# A fitted model's guesses for possibly hypothetical materials (not simulated directly)

According to ML-r²SCAN+U shifted to the HSE06 gap, CaFe3Cr2Ge2O12 (Pn-3) has a direct absorption edge (α = 1 μm⁻¹) of 2.52 eV.

At the ML-r²SCAN+U shifted to the HSE06 gap level, Li2TbCoO4 (I-42m) shows a direct absorption edge (α = 1 μm⁻¹) of 3.23 eV.

According to ML-r²SCAN shifted to the HSE06 gap, K7RbTe4P4S8 (P1) has a direct absorption edge (α = 1 μm⁻¹) of 2.70 eV.

At the ML-r²SCAN shifted to the HSE06 gap level, Ge2WO5 (Pbcn) shows a direct absorption edge (α = 1 μm⁻¹) of 2.54 eV.

According to ML-r²SCAN shifted to the HSE06 gap, Sc17TiMo3O36 (P1) has a direct absorption edge (α = 1 μm⁻¹) of 1.82 eV.

According to ML-r²SCAN shifted to the HSE06 gap, MgTi2O5 (Cmcm) has a direct absorption edge (α = 1 μm⁻¹) of 4.75 eV.

At the ML-r²SCAN shifted to the HSE06 gap level, Co4Sc6O15 (R3) shows a direct absorption edge (α = 1 μm⁻¹) of 3.51 eV.

At the ML-r²SCAN shifted to the HSE06 gap level, Na4Li2Zn3C4O14 (Amm2) shows a direct absorption edge (α = 1 μm⁻¹) of 6.34 eV.